Estimated by a model fitted to DFT

[estimated HSE06] monoclinic HfO2, Ba on Hf's site next to Sr on Hf's site (remark: shallow levels aren't counted): transition level below conduction band (-2/-4) = 3.42 eV